Machine-learning estimates for possibly hypothetical materials (not simulated directly).

With ML-RPBE, we obtain for Co20Ta3As6 (111) [Fm-3m] an adsorption energy of CO calculated with the RPBE functional of -1.75 eV.
Calculations on monolayer HfSe2 on TaC(100) with ML-r2SCAN+rVV10 with HSE06 band edges (remark: this method failed a lab check) yield a φ_Bn of 0.19 eV.